Estimated by a model fitted to DFT

| Formula | Method | Remark | Work of separation [J/m²] |
|---|---|---|---|
| Ga(010) on Ta-ended Ta2AlC(0001) (211 MAX structure) | estimated r²SCAN+rVV10 | this method has passed no lab check, and failed one on pairs that react | 3.82 |
| HfC(100)/Pd(111) stack | estimated r²SCAN+rVV10 | - | 3.31 |
| Pm-3n Cr3Si(100) on Fm-3m GdSb(100) | estimated r²SCAN+rVV10 | - | 2.89 |
| Sn(101)/V₅Si₃(110) stack | estimated r²SCAN+rVV10 | - | 2.82 |
| Nb₃B₂(100)/InOF(101) stack | estimated r²SCAN+rVV10 | this method failed a lab check: work of separation | 2.65 |
| I4/mmm In(110) on Fm-3m MnSe(100) | estimated r²SCAN+rVV10 | this method failed a lab check: work of separation | 0.67 |
| 4H SiC(11-20) on Pnnm FeP2(010) | estimated r²SCAN+rVV10 | - | 3.07 |
| ThIr₅(101̄0)/Y₄C₅(110) stack | estimated r²SCAN+rVV10 | - | 3.06 |